## a-HfO2 with an AgV overlayer
ML-r2SCAN results
remark: a learned potential made the glass
unrelaxed work of separation: 1.0 J/m2

## AuIn2/gallium arsenide (001) stack
ML-r2SCAN results
specific interface energy γi: 0.8 J/m2